Machine-learning estimates, not calculations

Formula & Symmetry & System & Theory & Result \\
\hline
alpha-quartz silicon dioxide & P3_221 & substitutional Be impurity at the Si site neighboring a substitutional As impurity at the Si site & ML-HSE06 & binding energy of the complex (positive = bound) for E_F at the VBM 0.22 eV \\
monoclinic zirconium oxide & P2_1/c & Cu in an interstitial position neighboring a substitutional Ba impurity at the Zr site & ML-estimated HSE06 & binding energy of the complex (positive = bound) for neutral defects 4.95 eV \\
wurtzite gallium(III) nitride & P6_3mc & substitutional Mg impurity at the Ga site neighboring a substitutional Hf impurity at the Ga site & ML-predicted HSE06 & binding energy of the complex (positive = bound) for Hf(Ga)^{+1} + Mg(Ga)^{-1} ⇌ (Hf(Ga)-Mg(Ga))^{0} 0.54 eV \\
α-quartz germanium oxide & P3_121 & substitutional Mg impurity at the Ge site neighboring a substitutional Br impurity at the O site & estimated HSE06 & binding energy of the complex (positive = bound) for neutral defects 4.59 eV \\
hexagonal La2O3 & P-3m1 & Be on La's site next to C on O's site & surrogate HSE06 & binding energy of the complex (positive = bound) for Be(La)^{-1} + C(O)^{-2} ⇌ (Be(La)-C(O))^{-3} 0.49 eV \\
ferroelectric orthorhombic hafnium dioxide & - & substitutional Ti impurity at the Hf site neighboring a substitutional Cu impurity at the Hf site & surrogate HSE06 & binding energy of the complex (positive = bound) for Cu(Hf)^{+1} + Ti(Hf)^{0} ⇌ (Cu(Hf)-Ti(Hf))^{+1} 0.4 eV \\
diamond cubic Si & Fd-3m & vanadium (V, which isn't a vacancy) on Si's site next to interstitial Ni & surrogate HSE06 & binding energy of the complex (positive = bound) for neutral defects 0.3 eV \\
beta-Si3N4 & P63/m & Al on Si's site next to interstitial Cr & ML-estimated HSE06 & binding energy of the complex (positive = bound) for Al(Si)^{-1} + Cr(i)^{+1} ⇌ (Al(Si)-Cr(i))^{0} 0.88 eV \\
bixbyite indium sesquioxide & Ia-3 & substitutional Li impurity at the In site neighboring a substitutional F impurity at the O site & ML-HSE06 & binding energy of the complex (positive = bound) for neutral defects 2.63 eV \\
2H-tungsten diselenide & P6_3/mmc & K in an interstitial position neighboring a substitutional Si impurity at the Se site & ML-HSE06 & binding energy of the complex (positive = bound) for neutral defects 1.48 eV \\
3C-silicon carbide & F-43m & substitutional Cl impurity at the Si site neighboring a substitutional Cl impurity at the C site & estimated HSE06 & binding energy of the complex (positive = bound) for E_F at midgap 1.54 eV \\
sapphire (aluminium oxide) & - & substitutional Cl impurity at the O site neighboring a substitutional As impurity at the O site & surrogate HSE06 & binding energy of the complex (positive = bound) for E_F at the CBM 0.62 eV \\
α-germanium & - & Co in an interstitial position neighboring a Te substitutional & estimated HSE06 & binding energy of the complex (positive = bound) for Te(Ge)^{+2} + Co(i)^{+1} + e⁻ ⇌ (Te(Ge)-Co(i))^{+2} -0.37 eV \\
tetragonal strontium titanium oxide & - & substitutional Fe impurity at the Ti site neighboring a substitutional Be impurity at the Sr site & ML-estimated HSE06 & binding energy of the complex (positive = bound) for Be(Sr)^{0} + Fe(Ti)^{0} ⇌ (Be(Sr)-Fe(Ti))^{0} 0.1 eV \\
w-aluminum nitride & - & substitutional Lu impurity at the Al site neighboring a substitutional Fe impurity at the Al site & ML-estimated HSE06 & binding energy of the complex (positive = bound) for Fe(Al)^{+1} + Lu(Al)^{0} ⇌ (Fe(Al)-Lu(Al))^{+1} 0.19 eV \\
zinc-blende GaAs & F-43m & Nb on Ga's site next to Zn on Ga's site & ML-predicted HSE06 & binding energy of the complex (positive = bound) for neutral defects 1.07 eV \\
β-gallia & - & substitutional Mn impurity at the Ga site neighboring a substitutional F impurity at the O site & ML-HSE06 & binding energy of the complex (positive = bound) for Fermi level at the host's own trapped hole's level -0.78 eV \\
c-boron nitride & - & substitutional Zr impurity at the B site neighboring a substitutional Br impurity at the N site & ML-estimated HSE06 & binding energy of the complex (positive = bound) for E_F at the VBM -1.32 eV \\
monoclinic ordered Hf0.5Zr0.5O2 & Pc & substitutional In impurity at the Zr site neighboring a substitutional Fe impurity at the Zr site, ordered alloy phase & ML-predicted HSE06 & binding energy of the complex (positive = bound) for neutral defects 0.51 eV \\
tetragonal stannous oxide & - & Li in an interstitial position neighboring a substitutional Sb impurity at the Sn site & estimated HSE06 & binding energy of the complex (positive = bound) for Sb(Sn)^{+1} + Li(i)^{+1} ⇌ (Sb(Sn)-Li(i))^{+2} -0.18 eV \\
zincblende indium(III) phosphide & - & In-site vacancy neighboring a substitutional As impurity at the P site & ML-HSE06 & binding energy of the complex (positive = bound) for E_F at midgap 0.61 eV \\
monoclinic IGZO & P2/m & substitutional Sr impurity at the Ga site neighboring a substitutional Na impurity at the Zn site, ordered alloy phase & ML-estimated HSE06 & binding energy of the complex (positive = bound) for Na(Zn)^{-1} + Sr(Ga)^{+1} ⇌ (Na(Zn)-Sr(Ga))^{0} 0.6 eV \\
zircon-type hafnium orthosilicate & - & vanadium in an interstitial position neighboring a substitutional Sn impurity at the Hf site & ML-predicted HSE06 & binding energy of the complex (positive = bound) for E_F at midgap 0.67 eV \\
wurtzite BeO & P63mc & Zn on Be's site next to interstitial N & ML-estimated HSE06 & binding energy of the complex (positive = bound) for E_F at midgap 0.39 eV \\
zinc-blende CdTe & F-43m & Ca on Cd's site next to Mg on Cd's site & ML-HSE06 & binding energy of the complex (positive = bound) for Ca(Cd)^{0} + Mg(Cd)^{0} ⇌ (Ca(Cd)-Mg(Cd))^{0} 0.04 eV \\
zincblende Si0.5Ge0.5 & F-43m & interstitial Ge neighboring a substitutional P impurity at the Ge site, ordered alloy phase & ML-estimated HSE06 & binding energy of the complex (positive = bound) for P(Ge)^{+1} + Ge(i)^{0} + e⁻ ⇌ (P(Ge)-Ge(i))^{0} 0.75 eV \\
zircon (ZrSiO4) & - & substitutional Cu impurity at the Zr site neighboring a substitutional B impurity at the Si site & surrogate HSE06 & binding energy of the complex (positive = bound) for B(Si)^{-1} + Cu(Zr)^{-1} ⇌ (B(Si)-Cu(Zr))^{-2} 0.22 eV \\
zinc-blende GaP & F-43m & Br on P's site next to Sn on Ga's site & estimated HSE06 & binding energy of the complex (positive = bound) for neutral defects 0.41 eV \\
B3 aluminum arsenide & - & substitutional Ta impurity at the Al site neighboring a substitutional C impurity at the As site & ML-estimated HSE06 & binding energy of the complex (positive = bound) for E_F at the CBM 0.16 eV \\
bixbyite scandium(III) oxide & - & Li in an interstitial position neighboring H in an interstitial position & surrogate HSE06 & binding energy of the complex (positive = bound) for H(i)^{-1} + Li(i)^{+1} ⇌ (H(i)-Li(i))^{0} 0.57 eV \\
cubic dicopper oxide & Pn-3m & substitutional P impurity at the Cu site neighboring a substitutional Li impurity at the Cu site & surrogate HSE06 & binding energy of the complex (positive = bound) for Li(Cu)^{0} + P(Cu)^{+1} ⇌ (Li(Cu)-P(Cu))^{+1} 0.25 eV \\
CuAu-type In0.5Ga0.5As & - & As-site vacancy neighboring a substitutional Cu impurity at the In site, ordered alloy phase & ML-predicted HSE06 & binding energy of the complex (positive = bound) for neutral defects 1.39 eV \\